Surrogate-model predictions

When a single S atom replacing N directly beside interstitial Cu in hexagonal GaN is calculated with estimated HSE06, the binding energy of the pair in charge state 0 is 0.81 eV.

We ran estimated HSE06 on Fe substituting for La as a nearest neighbour of Ba on the La sublattice in rhombohedral LaAlO3 [R-3c] and found that its stabilization energy of the pair in Ba_La(-1) + Fe_La(-1) → Ba_La–Fe_La(-2) is 0.06 eV.

When I substituting for O next to a F_i interstitial in wurtzite ZnO is calculated with ML-HSE06, the binding energy evaluated at the conduction band's bottom is 0.89 eV.

When a complex of a Si_Ge substitution and a Sn_Ge substitution in rutile GeO2 [P42/mnm] is calculated with ML-predicted HSE06, the binding energy, neutral complex from neutral partners is 0.04 eV.

We ran estimated HSE06 on a nearest-neighbor pair of an extra, interstitial F atom and an extra, interstitial Cu atom in 2H-WS2 and found that its binding energy evaluated at the valence band's top is 0.67 eV.

We ran ML-estimated HSE06 on Y at a site normally held by Hf next to Si at a site normally held by O in polar orthorhombic HfO2 [Pca21] and found that its pair binding energy at total charge +5 is 1.31 eV.

We ran ML-HSE on a defect pair of Si-site Ag and Si-site vanadium in 4H-SiC and found that its pair binding energy (energy cost of separating the pair) for (Ag$_{\mathrm{Si}}$–vanadium$_{\mathrm{Si}}$)[-2] formed from Ag$_{\mathrm{Si}}$[-2] + vanadium$_{\mathrm{Si}}$[0] is 0.75 eV.

We ran surrogate HSE06 on Hf on Al's site next to Nb on Al's site in wurtzite AlN and found that its neutral binding energy is 1.15 eV.